Surrogate-model predictions for possibly hypothetical materials (not calculations):

ML-r2SCAN+rVV10 gives the Sc(0001)–A-type sesquioxide-structured La2O3(0001) interface (remark: this method failed a lab check) a work of adhesion (limited to the metal's work of cohesion) of 1.7 J/m².

ML-r2SCAN+rVV10 gives the Cd(0001)–matlockite-structured BiOCl(001) interface (remark: this method failed a lab check) a work of adhesion (limited to the metal's work of cohesion) of 0.32 J/m².

ML-r2SCAN+rVV10 gives Sr(111) on Li2O(111) (antifluorite structure) (remark: this method failed a lab check) a work of adhesion (limited to the metal's work of cohesion) of 0.31 J/m².

ML-r2SCAN+rVV10 gives Fe(110) on CoSi(110) (FeSi structure) (remark: this method failed a lab check) a work of adhesion (limited to the metal's work of cohesion) of 3.9 J/m².

ML-r2SCAN+rVV10 gives the Ir(111)–molybdenum disilicide-structured WSi2(101) interface (remark: this method failed a lab check) a work of adhesion (limited to the metal's work of cohesion) of 4.5 J/m².

ML-r2SCAN+rVV10 gives the NiAl(110)–B-terminated aluminium diboride-structured AlB2(10−14) interface (remark: this method failed a lab check) a work of adhesion (limited to the metal's work of cohesion) of 2.6 J/m².

ML-r2SCAN+rVV10 gives Au(111) on V-ended SrVO3(001) (cubic perovskite structure) (remark: this method failed a lab check) a work of adhesion (limited to the metal's work of cohesion) of 0.9 J/m².

ML-r2SCAN+rVV10 predicts that Rh(111) on ZrC(001) (rock salt structure) (remark: this method failed a lab check) has a work of adhesion (limited to the metal's work of cohesion) of 3.5 J/m².

ML-r2SCAN+rVV10 gives the Cu(111)–Fe2P-structured Pd2Si(10−11) interface (remark: this method failed a lab check) a work of adhesion (limited to the metal's work of cohesion) of 2.7 J/m².

ML-r2SCAN+rVV10 gives the Re(0001)–scheelite-structured SrMoO4(112) interface (remark: this method failed a lab check) a work of adhesion (limited to the metal's work of cohesion) of 1.0 J/m².

ML-r2SCAN+rVV10 predicts that Zn(0001) on In2O3(01−12) (corundum structure) (remark: this method failed a lab check) has a work of adhesion (limited to the metal's work of cohesion) of 1.1 J/m².

ML-r2SCAN+rVV10 predicts that Cu(001) on B-ended AlB2(0001) (aluminium diboride structure) (remark: this method failed a lab check) has a work of adhesion (limited to the metal's work of cohesion) of 3.4 J/m².

ML-r2SCAN+rVV10 gives the V(110)–tungsten carbide-structured MoC(10−10) interface (remark: this method failed a lab check) a work of adhesion (limited to the metal's work of cohesion) of 6 J/m².

ML-r2SCAN+rVV10 gives the Li(110)–rock salt-structured TiN(110) interface (remark: this method failed a lab check) a work of adhesion (limited to the metal's work of cohesion) of 1.1 J/m².

ML-r2SCAN+rVV10 predicts that Nb(110) on TiSi2(001) (C49 structure) (remark: this method failed a lab check) has a work of adhesion (limited to the metal's work of cohesion) of 4.1 J/m².

ML-r2SCAN+rVV10 gives the Cu3Au(111)–rock salt-structured NbN(001) interface (remark: this method failed a lab check) a work of adhesion (limited to the metal's work of cohesion) of 2.0 J/m².